* P63/mmc Zr(0001) on P6/mmm MgB2(0001): ML-r2SCAN+rVV10 (remark: this method failed a lab check) work per unit area to separate the interface into two free surfaces 6.61 J m-2
* Fm-3m Na2Te(110) on P42/mnm MgH2(101), fit 3: ML-r2SCAN+rVV10 (remark: this method failed a lab check) work per unit area to separate the interface into two free surfaces 0.46 J m-2
* copper scandium oxide (10-10)/lithium antimonide (110) stack, lattice match 3: ML-r2SCAN+rVV10 (remark: this method failed a lab check) work per unit area to separate the interface into two free surfaces 0.98 J m-2
* iron platinum (001)/cesium lead chloride (100) stack, lattice match 3: ML-r2SCAN+rVV10 (remark: this method failed a lab check) work per unit area to separate the interface into two free surfaces 1.01 J m-2